Estimated by a model fitted to DFT

crystal, system, theory, remark, result
germanium, Ti interstitial with charge 0, ML-r2SCAN, -, migration barrier 1.19 eV
diamond (C), Cu_i-Na_i complex, ML-HSE06, shallow levels aren't counted, transition level above valence band (+1/0) 3.07 eV